These calculated values have been blurred a little, so none is exact

According to approximate HSE06 hybrid DFT, the tin–vacancy pair in Si has a transition level ε(0/−1) measured from the VBM of 0.15 eV.

At the approximate HSE06 hybrid DFT level, a pair made of a substitutional nitrogen impurity at the oxygen site and an aluminum-site vacancy in alpha-Al$_2$O$_3$ (remark: N_O–v_Al(-4) may not be converged; N_O–v_Al can rearrange into a lower defect) shows a transition level ε(−3/−4) measured from the VBM of 4.6 eV.

At the approximate HSE06 hybrid DFT level, a pair made of a substitutional tin impurity at the germanium site and a fluorine interstitial defect in zinc blende SiGe (space group F$\bar{4}$3m, No. 216) (compositionally ordered alloy) shows a transition level ε(+1/−1) measured from the VBM of 0.34 eV.

At the approximate HSE06 hybrid DFT level, a hydrogen interstitial defect in ZnSe shows a transition level ε(+1/−1) measured from the VBM of 1.38 eV.